Surrogate-model predictions

crystal & space group & case & functional & remark & result \\
\hline
WS$_{2}$ & P6$_{3}$/mmc & silicon hopping between interstitial positions, bulk 2H, charge state +2 & ML-predicted DFT (r2SCAN) & - & migration barrier 1.31 eV \\
ferroelectric orthorhombic HfO$_{2}$ & - & yttrium–oxygen defect pair ($\mathrm{Y_{Hf}}$–$\mathrm{O_{i}}$) & ML-estimated hybrid DFT (HSE06) & - & pairing energy ($\mathrm{Y_{Hf}}$[0] + $\mathrm{O_{i}}$[+2] -> ($\mathrm{Y_{Hf}}$–$\mathrm{O_{i}}$)[+2], positive means attraction) 0.67 eV \\
zinc-blende ZnS & F-43m, No. 216 & defect pair of a B-on-Zn substitution and a Ti-on-Zn substitution & ML-predicted hybrid DFT (HSE06) & shallow levels aren't counted & (-1/0) thermodynamic transition level above the valence band edge 3.3 eV \\
alpha-Al$_{2}$O$_{3}$ & - & yttrium–cobalt defect pair ($\mathrm{Y_{Al}}$–$\mathrm{Co_{i}}$) & surrogate hybrid DFT (HSE06) & - & pairing energy ($\mathrm{Y_{Al}}$[0] + $\mathrm{Co_{i}}$[-1] -> ($\mathrm{Y_{Al}}$–$\mathrm{Co_{i}}$)[-1], positive means attraction) 0.66 eV \\
monoclinic ZrO$_{2}$ & - & calcium–sulfur defect pair (CaZr–SO) & ML-hybrid DFT (HSE06) & - & pairing energy (Fermi level at the conduction band minimum, positive means attraction) 0.29 eV \\
α-quartz SiO$_{2}$ & P3$_{2}$21 & iodine–copper defect pair ($\mathrm{I_{O}}$–$\mathrm{Cu_{i}}$) & surrogate hybrid DFT (HSE06) & shallow levels aren't counted & (-1/0) thermodynamic transition level above the valence band edge 7.57 eV \\
zinc-blende ZnSe & F-43m & aluminum–silicon defect pair (AlZn–SiSe) & ML-hybrid DFT (HSE06) & - & pairing energy (Fermi level in the middle of the gap, positive means attraction) 1 eV \\
BN & F-43m & barium–titanium defect pair (BaB–TiB) & ML-predicted hybrid DFT (HSE06) & - & pairing energy ($\mathrm{Ba_{B}}$[+1] + $\mathrm{Ti_{B}}$[+1] -> ($\mathrm{Ba_{B}}$–$\mathrm{Ti_{B}}$)[+2], positive means attraction) 0.43 eV \\
CuAu-I ordered InGaAs2 & P-4m2 & Ge on In's site next to interstitial H, an ordered alloy & ML-estimated hybrid DFT (HSE06) & - & pairing energy ($\mathrm{Ge_{In}}$[+1] + $\mathrm{H_{i}}$[+1] -> ($\mathrm{Ge_{In}}$–$\mathrm{H_{i}}$)[+2], positive means attraction) -0.23 eV \\
4H-SiC & P6$_{3}$mc & ruthenium–zinc defect pair (RuC–ZnC) & ML-predicted hybrid DFT (HSE06) & - & pairing energy ($\mathrm{Ru_{C}}$[+1] + $\mathrm{Zn_{C}}$[-1] -> ($\mathrm{Ru_{C}}$–$\mathrm{Zn_{C}}$)[0], positive means attraction) 2.27 eV \\
diamond cubic Si & Fd-3m & Co on Si's site next to interstitial vanadium (V, which isn't a vacancy) & surrogate hybrid DFT (HSE06) & - & pairing energy (Fermi level at the valence band maximum, positive means attraction) 0.58 eV \\
anatase (TiO$_{2}$) & - & indium–yttrium defect pair (InTi–YTi) & ML-estimated hybrid DFT (HSE06) & shallow levels aren't counted & (0/+1) thermodynamic transition level above the valence band edge 0.77 eV \\